# Approximate values from a learned model for possibly hypothetical materials

We ran ML-r²SCAN+rVV10 with HSE06 band edges on orthorhombic Ca2Si(011) on top of cubic PbS(110) and found that its VBM of Ca2Si relative to PbS is 0.66 eV. When SrBi2As2(10-11) surface in P6_3/mmc is calculated with an ML model of the study of adsorption in HSE06+D4 (starting from r²SCAN's structures), the hydrogen adsorption energy E_ads at the HSE06-D4 level is -0.05 eV. We ran ML-r2SCAN on the (0001) surface of Y11CuW12O48 in P-31m and found that its surface energy is 0.86 J/m^2. We ran ML-r2SCAN on Mg3Zn6In4Ga2Pt6 in Pmmm and found that its estimated electronic band gap is 0.00 eV.